Surrogate-model predictions

[surrogate r2SCAN+rVV10] tetragonal CuAl2(101)/orthorhombic BeSiN2(010) junction (remark: this method failed a lab check: work of separation): interfacial work of separation = 2.17 J/m²